Values estimated by a neural network for real and hypothetical materials (not simulated directly)

Crystal	Theory	Remark	Predicted energy gap including band tails [eV]
glassy Si0.6Ta0.33Mg0.07O2.095	ML-r2SCAN	a learned potential made the glass	3.9